Ce2O2(SeO4) (space group P-1) by ML-DFT (r2SCAN) -> binding energy of the hole polaron 266 meV
Pt5Ga3 on BeTe(001) by ML-r2SCAN with HSE06 band edges (remark: this method failed a lab check) -> hole barrier height 0.5 eV
Mn2Ti6Os5Cu2Sb6 (space group C2) by ML-DFT (r2SCAN) -> Young modulus 191 GPa
NbRh5Pt6 (space group Immm) by ML-DFT (r2SCAN) -> C11 404 GPa